Surrogate-model predictions for real and hypothetical materials (not first-principles results):

Within ML-r2SCAN meta-GGA, Sr2PdZn6 (P-3m1) is found to have an E$_{f}$ of -0.3 eV atom⁻¹.
Within ML-r2SCAN meta-GGA, orthorhombic NpK$_{2}$RbO$_{5}$ (Immm, orthorhombic) is found to have an average electron effective mass of 22 m0.
NaLaSiS4 (P21) was studied in ML-r2SCAN meta-GGA, where its E$_{f}$ equals -1.6 eV atom⁻¹.
amorphous tin gallium germanium oxide (Sn$_{0.38}$Ga$_{0.31}$Ge$_{0.31}$O$_{1.845}$) was studied in ML-r²SCAN+rVV10 (remark: a learned potential made the glass), where its Young's modulus (Y) equals 105 GPa.
tetragonal RuCo$_{4}$Mn$_{5}$ (P4/mmm, tetragonal) was studied in ML-r2SCAN meta-GGA, where its predicted band gap equals 0.0 eV.
the hexagonal YGa$_{2}$(0001)/orthorhombic SrGa$_{2}$Te$_{4}$(010) contact was studied in ML-r²SCAN+rVV10 with HSE06 band edges (remark: this method failed a lab check), where its Schottky barrier Φ$_{n}$ equals -0.3 eV.
Ta migration by the vacancy mechanism in Ta5Sb4 (I4/m) (path: the easiest) was studied in ML-r²SCAN on a learned potential's paths, where its migration barrier equals 2.9 eV.
Within ML-r2SCAN meta-GGA, orthorhombic Cu$_{2}$SrCaAs$_{4}$ (Amm2, orthorhombic) is found to have a shear modulus μ of 30 GPa.
amorphous Si55Y31Al14 oxide was studied in an ML model of a learned potential, where its mass density equals 3.3 g/cm³.
amorphous Hf47Ta37Si16 oxide was studied in ML-r²SCAN+rVV10 (remark: a learned potential made the glass), where its formation energy E$_{f}$ equals -3.3 eV atom⁻¹.
Within ML-r²SCAN+rVV10 on a learned potential's paths, Na vacancy hopping in hexagonal Na$_{2}$S (P6$_{3}$/mmc, hexagonal) (ion charge: 2, path: the easiest) is found to have a migration barrier of 0.2 eV.
the Ir$_{3}$Ru/HfSiO$_{4}$ interface, interfacial oxygen 7 nm⁻² was studied in ML-r2SCAN meta-GGA (remark: a learned potential made the glass; this method failed a lab check), where its eWF equals 6.2 eV.
Within ML-r2SCAN meta-GGA, monoclinic Mn$_{5}$Ba$_{2}$Ge$_{4}$ (C2/m, monoclinic) is found to have an incompressibility of 50 GPa.
Within ML-HSE06 hybrid DFT, O vacancy in MnVO2 (P63/mmc) (remark: further charges may be stable) is found to have an acceptor level (0/-) above E$_{v}$ of 2.1 eV.
Within ML-r2SCAN meta-GGA, the Nb$_{3}$Ni/ZrO$_{2}$ interface (remark: a learned potential made the glass; this method failed a lab check) is found to have an eWF of 3.9 eV.
Within ML-r²SCAN+U, triclinic Mo$_{3}$Li$_{5}$O$_{12}$ (P$\bar{1}$, triclinic) is found to have a predicted band gap of 1.6 eV.
Within ML-HSE06 hybrid DFT, triclinic TlKSeO$_{3}$ (P$\bar{1}$, triclinic) is found to have a predicted band gap of 3.9 eV.
Within ML-r2SCAN meta-GGA, amorphous La$_{20.1}$Si$_{17.3}$Al$_{2.8}$O$_{41.2}$N$_{18.5}$ (remark: a learned potential made the glass) is found to have an energy of formation of -2.7 eV atom⁻¹.
Within ML-r2SCAN meta-GGA, a (001)-oriented surface of monoclinic OsCoFe$_{26}$Al$_{12}$Lu$_{3}$ (Pm, monoclinic) is found to have a surface energy σ of 2.0 J/m^2.
Within ML-r2SCAN meta-GGA, triclinic Ca$_{2}$As$_{3}$B$_{4}$F$_{25}$ (P1, triclinic) is found to have a high-frequency dielectric constant ε$_{∞}$ (r2SCAN) of 2.0.
Within ML-r2SCAN meta-GGA, Mg2Ca2Cu3AlO9 (Ima2) is found to have a plasma frequency of 1.7 eV.
the single-layer HfS$_{2}$/Ir(100) interface was studied in ML-r²SCAN+rVV10, where its energy per unit area to separate the interface into unrelaxed slabs equals 2.0 J/m^2.
Within ML-r2SCAN meta-GGA, amorphous aluminum silicon yttrium oxide (Al$_{0.42}$Si$_{0.32}$Y$_{0.26}$O$_{1.66}$) (remark: a learned potential made the glass) is found to have an energy of formation of -3.2 eV atom⁻¹.
tetragonal V$_{4}$MgNa$_{2}$O$_{12}$ (P4/nbm, tetragonal) was studied in ML-HSE06 hybrid DFT, where its optical dielectric constant equals 3.2.
Within ML-r²SCAN+U, triclinic Co$_{2}$CdLi$_{2}$Na$_{4}$O$_{9}$ (P$\bar{1}$, triclinic) is found to have a shear modulus μ of 46 GPa.
Within ML-HSE06 hybrid DFT, vanadium at an interstitial site in tetragonal Pd$_{2}$La$_{2}$O$_{5}$ (P4$_{2}$/m, tetragonal) (remark: further charges may be stable) is found to have a donor level (+/0) above E$_{v}$ of 2.1 eV.
Within ML-r2SCAN meta-GGA, amorphous Sb34Si10Te56 (remark: a learned potential made the glass) is found to have an ε$_{s}$ of 29.
Within ML-r2SCAN meta-GGA, hexagonal AgIn$_{3}$Ti$_{2}$Sc$_{4}$ (P6$_{3}$/mmc, hexagonal) is found to have a predicted band gap of 0.0 eV.
A (001)-oriented surface of monoclinic UCs$_{2}$S$_{2}$F$_{2}$ (C2/m, monoclinic) (from the bulk band edges) was studied in ML-HSE06 hybrid DFT, where its IP equals 4.0 eV.
Within ML-r²SCAN+rVV10 with HSE06 band edges, tetragonal Si$_{3}$Ge(112) [diamond structure (110)] grown on cubic SnTe(110) is found to have a valence band step from the substrate to the film of -0.5 eV.
Within ML-r²SCAN+rVV10, amorphous silicon lanthanum zinc oxide (Si$_{0.57}$La$_{0.25}$Zn$_{0.18}$O$_{1.695}$) (remark: a learned potential made the glass) is found to have a Young's modulus (Y) of 74 GPa.
Within ML-r²SCAN+rVV10, amorphous aluminum zirconium boron magnesium oxide (Al$_{0.72}$Zr$_{0.12}$B$_{0.1}$Mg$_{0.06}$O$_{1.53}$) (remark: a learned potential made the glass) is found to have a Young's modulus (Y) of 142 GPa.